Neural-network predictions.

a Pt₃Sn(111)/V₂C(111) (ζ-Fe2N structure) stack was studied in ML-r²SCAN+rVV10 (remark: this method failed a lab check), where its metal–substrate work of adhesion W_a (not exceeding 2σ_metal) equals 3.40 J m-2.